Estimated by a model fitted to DFT

Q: What does surrogate r²SCAN+rVV10 give for Pm-3m BaSnO3(110) on Im-3 IrAs3(110)?
A: The work of separation is 1.72 J/m².

Task: estimate the surrogate r²SCAN+rVV10 result for orthorhombic ScGe<sub>2</sub> (010) on top of cubic Ti<sub>2</sub>C (100).
Answer: work of separation 2.83 J/m²

Q: What does surrogate r²SCAN+rVV10 give for R-3m Bi(0001) on Im-3m W(111)?
A: The work of separation is 2.21 J/m².

Task: estimate the surrogate r²SCAN+rVV10 result for an AgMg (110) coating on MgF<sub>2</sub> (101) (remark: this method failed a lab check: a work of adhesion's change between two substrates).
Answer: work of separation 0.78 J/m²

Task: estimate the surrogate r²SCAN+rVV10 result for body-centered tetragonal In (110) on top of monoclinic BiVO<sub>4</sub> (010) (remark: this method failed a lab check: work of separation).
Answer: work of separation 0.62 J/m²

Q: What does surrogate r²SCAN+rVV10 give for Pnma ThS2(001) on P-421m AgYTe2(101)?
A: The work of separation is 1.08 J/m².

Task: estimate the surrogate r²SCAN+rVV10 result for C15 LuIr<sub>2</sub> (111) on top of hexagonal Ta<sub>3</sub>AlC<sub>2</sub> (0001).
Answer: work of separation 5.82 J/m²

Q: What does surrogate r²SCAN+rVV10 give for a Ni (001) coating on Sn-terminated Ti<sub>2</sub>SnC (0001) (remark: this method has passed no lab check, and failed one on pairs that react)?
A: The work of separation is 3.62 J/m².

Q: What does surrogate r²SCAN+rVV10 give for cubic Ir (100) on top of tetragonal Sr<sub>2</sub>TiO<sub>4</sub> (001) (remark: this method failed a lab check: work of separation)?
A: The work of separation is 1.32 J/m².

Q: What does surrogate r²SCAN+rVV10 give for cubic PtSn<sub>2</sub> (111) on top of TiO<sub>2</sub> (101) (P4<sub>2</sub>/mnm) (remark: this method failed a lab check: work of separation)?
A: The work of separation is 0.66 J/m².

Task: estimate the surrogate r²SCAN+rVV10 result for fluorite-type PtIn<sub>2</sub> (111) on top of orthorhombic PtO<sub>2</sub> (100) (remark: this method failed a lab check: work of separation).
Answer: work of separation 2.36 J/m²

Task: estimate the surrogate r²SCAN+rVV10 result for a Ce (001) coating on N-terminated Ta<sub>2</sub>N (−12−11) (remark: this method has passed no lab check, and failed one on pairs that react).
Answer: work of separation 2.98 J/m²

Task: estimate the surrogate r²SCAN+rVV10 result for F-43m ZnTe(100) on Pca21 PtGeSe(010).
Answer: work of separation 0.7 J/m²

Q: What does surrogate r²SCAN+rVV10 give for Fm-3m Co2FeAl(111) on I41md NbAs(103)?
A: The work of separation is 3.24 J/m².

Task: estimate the surrogate r²SCAN+rVV10 result for cubic Co<sub>2</sub>MnSi (110) on top of cubic MgPd (111).
Answer: work of separation 2.96 J/m²

Task: estimate the surrogate r²SCAN+rVV10 result for rhombohedral BaSiF<sub>6</sub> (11-20) on top of tetragonal PbClF (001).
Answer: work of separation 0.23 J/m²

Q: What does surrogate r²SCAN+rVV10 give for triclinic Bi<sub>4</sub>O<sub>7</sub> (010) on top of cubic InAs (110)?
A: The work of separation is 0.29 J/m².

Task: estimate the surrogate r²SCAN+rVV10 result for hexagonal SrCuAs (11-20) on top of zinc-blende ZnTe (111)A.
Answer: work of separation 0.83 J/m²

Task: estimate the surrogate r²SCAN+rVV10 result for cubic Fe (110) on top of hexagonal NiAs (10-11).
Answer: work of separation 3.58 J/m²

Q: What does surrogate r²SCAN+rVV10 give for cubic PbS (100) on top of trigonal SrZn<sub>2</sub>As<sub>2</sub> (10-11)?
A: The work of separation is 0.74 J/m².

Q: What does surrogate r²SCAN+rVV10 give for Cmce Ga(100) on R-3m RbTmS2(10-14) (remark: this method failed a lab check: work of separation)?
A: The work of separation is 0.76 J/m².

Q: What does surrogate r²SCAN+rVV10 give for TiSi<sub>2</sub> (001) (Cmcm) on top of face-centered cubic Ag (100)?
A: The work of separation is 2.14 J/m².

Task: estimate the surrogate r²SCAN+rVV10 result for trigonal Ti<sub>6</sub>O (0001) on top of hexagonal NaO (10-10) (remark: this method failed a lab check: work of separation).
Answer: work of separation 4.33 J/m²

Task: estimate the surrogate r²SCAN+rVV10 result for I4/mcm Zr2Si(101) on Pmc21 AlGaN2(010) [wurtzite (10-10)] (remark: this method failed a lab check: work of separation).
Answer: work of separation 2.77 J/m²